Estimates from a network trained on simulations for known or invented materials (not first-principles results).

Te on the As site in RuTaAs in F-43m was studied in ML-r2SCAN with HSE06 band edges (remark: further charges may be stable), where its E(1+/0) - E_VBM equals 1.31 eV.

ZnRuY4 in C2/c was studied in ML-DFT (r2SCAN), where its K_0 equals 55 GPa.

amorphous Ge66Se13Te12S9 was studied in ML-DFT (r2SCAN) (remark: a learned potential made the glass), where its zero-frequency dielectric constant equals 24.0.

amorphous Hf39Zr26Ti21La14 oxide was studied in ML-r2SCAN with HSE06's shift (remark: a learned potential made the glass; this method failed a lab check), where its estimated optical gap E_opt from Tauc extrapolation equals 4.48 eV.

Ti2Ir6B in I-4m2 was studied in ML-DFT (r2SCAN), where its plasma frequency ω_p equals 3.88 eV.

Within ML-r2SCAN+rVV10, C9F16O5 in P21 is found to have an electron band mass of 9.3 m0.

bilayer CdHBr was studied in ML-r2SCAN+rVV10 (remark: this method failed a lab check), where its work of separation equals 0.220 J/m2.

Within ML-DFT (r2SCAN), the (112) surface of NaCa2LaF8 in I4/mmm is found to have a VBM depth below vacuum of 8.47 eV.

Mo7ZnN9O16F39 in P1 was studied in ML-hybrid DFT (HSE06), where its estimated bandgap equals 3.43 eV.

Migration of the Cd interstitial in ordered Cd0.25Zn0.75Se in P-43m (ion charge: 2, path: the easiest) was studied in ML-HSE06 on a learned potential's paths, where its migration barrier equals 0.56 eV.

Within ML-DFT (r2SCAN), an amorphous SiO2/HfO2 stack with an oxide layer whose cations are 50% phosphorus and 50% uranium (remark: a learned potential made the glass; this method failed a lab check; the HfO2 is largely crystalline) is found to have a ΔV_T of -0.452 V.

Vanadium on the Sc site in discandium trisulfide in Fddd was studied in ML-hybrid DFT (HSE06) (remark: further charges may be stable), where its E(0/1-) - E_VBM equals 1.35 eV.